## MgNb₂O₆ (magnesium niobate) [C2/c], migration of the magnesium vacancy, ion charge: 2, path: the easiest
ML-HSE06 on a learned potential's paths results
migration barrier: 1.50 eV